Estimates from a network trained on simulations for real and hypothetical materials

formula, space group, case, functional, remark, result
"Si (001)–Ti₃SiC₂ interface, with As segregated at the interface", -, -, ML-r2SCAN with HSE06 band edges, this method failed a lab check, n-SBH 0.31 eV
Ba₄Sr₄As₄PdAu₃ (110), "C2/m, no. 12", -, ML-r2SCAN+rVV10, -, E_surf 0.73 J m⁻²
BaMgCdSb₂, "Pnma, no. 62", carriers: electrons, "ML-HSE06 with spin-orbit coupling where it matters, over all directions", -, conduction-band effective mass 0.30 mₑ
K₂PtF₆ (potassium hexafluoroplatinate(IV)), "P3̄m1, no. 164", -, ML-DFT-r2SCAN, -, elastic shear modulus 16.4 GPa
BaCu₂O₂ (001) with an Ag (100) overlayer, -, -, ML-r2SCAN+rVV10, this method failed a lab check, work of separation per unit area 1.15 J m⁻²
Ni₃C (112̄3)/LaCuOSe (100), -, -, ML-r2SCAN+rVV10 with HSE06 band edges, this method failed a lab check, n-SBH 1.60 eV
"P42/mnm FeF2(101) on I-42d CdSnP2(110), fit 3", -, -, ML-r2SCAN+rVV10 with HSE06 band edges, -, barrier height for holes going from the film to the substrate -0.61 eV
BaSrTeO, "P2₁, no. 4", -, ML-r2SCAN+rVV10, -, conduction-band effective mass 0.48 mₑ
In₂V₂O₇, "I4₁md, no. 109", -, "ML-HSE06, on the structure from r2SCAN+U", -, clamped-ion dielectric permittivity ε(∞) 5.65
TlF₃ (010) on CuGaS₂ (101), -, -, ML-r2SCAN+rVV10 with HSE06 band edges, -, barrier height for holes going from the film to the substrate -3.34 eV
W3V, Cmcm, (111) surface, ML-DFT-r2SCAN, -, E_surf 3.56 J m⁻²
Y₄Se₃, "Cmmm, no. 65", -, ML-DFT-r2SCAN, -, formation energy -1.70 eV atom⁻¹
Ca₃Mg₂Pd₃, "P4/mmm, no. 123", -, ML-DFT-r2SCAN, -, K_0 49.5 GPa
Ta₀.₉La₀.₀₆Nb₀.₀₄Ox glass, -, -, ML-r2SCAN+rVV10, a learned potential made the glass, material density 7.31 g/cm3
Li₃In₄Sb₃Se₁₂, "R3, no. 146", -, ML-HSEsol, -, clamped-ion dielectric permittivity ε(∞) 7.80
ML GaS contacted by VS₂, -, -, ML-r2SCAN+rVV10 with HSE06 band edges, this method failed a lab check, n-SBH 1.96 eV
SrAl₁₀Se₁₆, "R3m, no. 160", substitutional Li impurity at the Sr site (LiSr), ML-DFT-HSE06, further charges may be stable, (+/0) donor level above the valence band 0.25 eV
Ti₀.₇Mg₀.₁₉Si₀.₁₁Ox glass, -, -, ML-DFT-r2SCAN, a learned potential made the glass, formation energy per atom (ΔE_f) -2.88 eV atom⁻¹
Ba₈As₅S, "I4̄, no. 82", -, ML-r2SCAN+rVV10, -, predicted band gap 0.00 eV
a-SiO₂/a-HfO₂ (Tm oxide layer), -, -, ML-DFT-r2SCAN, a learned potential made the glass; this method failed a lab check; the HfO2 is largely crystalline, V_t shift -0.244 V
La₃SbN, "Cmmm, no. 65", -, ML-r2SCAN+rVV10, -, plasma frequency 3.00 eV
Sr₂BAlS₅, "P6₃/mmc, no. 194", "Sr hopping between interstitial positions, ion charge: 2, path: the easiest", ML-r2SCAN on a learned potential's paths, -, diffusion energy barrier 0.58 eV
PbCd₂S₃, "Pmn2₁, no. 31", -, ML-r2SCAN+rVV10, without LO-TO splitting, highest phonon wavenumber at q = 0 (without LO–TO splitting) 295 1/cm
bilayer ThNbS4, -, -, ML-r2SCAN+rVV10, this method failed a lab check, separation energy per unit area 0.293 J m⁻²